Approximate values from a learned model (not simulated directly).

Calculations on orthorhombic Be₁₀Au₅Rh₇ (space group Amm2) with ML-r2SCAN yield a plasma energy ħω_p of 4.79 eV.

With ML-r2SCAN, from the Fermi surface, we obtain for L10 AuFe an average plasma frequency of 7.02 eV.

With ML-r2SCAN, we obtain for tetragonal Zn₃Pt₁₂Ge (space group P4/mmm) a plasma energy ħω_p of 4.51 eV.

With ML-r2SCAN, we obtain for tetragonal Zn₂Hf₂Tb (space group I4/mmm) a plasma energy ħω_p of 3.64 eV.

Calculations on orthorhombic Sn₄Ni₅InZr₂Mg (space group Amm2) with ML-r2SCAN yield a plasma energy ħω_p of 2.78 eV.

Calculations on Zn9Ag4Au8 (space group I4/mmm) with ML-r2SCAN yield a plasma energy ħω_p (r2SCAN) of 7.12 eV.

With ML-r2SCAN, we obtain for BaPd2InGa (space group P4/nmm) a plasma energy ħω_p of 4.44 eV.

Calculations on hexagonal Au₆Rh₆Ni₂Cu₃GaZn₂ (space group P6₃mc) with ML-r2SCAN yield a plasma energy ħω_p of 3.52 eV.